Output of a DFT surrogate for possibly hypothetical materials:

tetragonal CuInSe2 (110) covered by trigonal NiTe2 (0001) | ML-r²SCAN+rVV10 (remark: this method failed a lab check) | ideal work of separation 0.4 J m-2
Ca on InAs(110) | ML-r²SCAN | interfacial energy -3.5 J m-2
Sb (0001)/TiO2 (110) (rutile structure) | ML-r²SCAN+rVV10 with HSE06 band edges | electron barrier height 0.6 eV
a-As0.33Te0.39Se0.28 | ML-r²SCAN+rVV10 (remark: a learned potential made the glass) | formation energy relative to the pure elements 0.1 eV atom⁻¹
hexagonal Cd (0001) covered by orthorhombic AuSn4 (001) | ML-r²SCAN+rVV10 (remark: this method failed a lab check) | ideal work of separation 0.9 J m-2
Ga4Ag2Te3S4 [P-4], interstitial Ag | ML-HSE (remark: further charges may be stable) | trap level Et − Ev (0/+) 1.9 eV
monoclinic BiVO4 (110)/cubic ZrO2 (111) | ML-r²SCAN+rVV10 with HSE06 band edges | Ev(BiVO4) - Ev(ZrO2) 0.6 eV
ReBaSbO7 [R-3], (10-14) slab | ML-r²SCAN | VBM depth below vacuum 7.4 eV
amorphous Si85Al8Mg7 oxide | ML-r²SCAN (remark: a learned potential made the glass) | estimated gap with tail states 4.9 eV
Zn8Sn15GeO40 [Cm] | ML-r²SCAN | optical permittivity ε_opt 4.0
TcSr [Pm-3m], (111) slab | ML-r²SCAN | surface energy γ 0.4 J m-2
a-Al0.59B0.33Sr0.08O1.46 | ML-r²SCAN with HSE06's shift (remark: a learned potential made the glass; this method failed a lab check) | estimated Tauc bandgap Eg 6.3 eV